non-crystalline Al2O3-Ta2O5-SiO2 (molar ratio 55.8:21.2:23) by ML-HSE06 hybrid DFT (remark: a learned potential made the glass) -> predicted electronic band gap taking tail states into account 5.1 eV
La2IF5 (P4/mbm) by ML-r2SCAN meta-GGA -> predicted band-gap energy 4.3 eV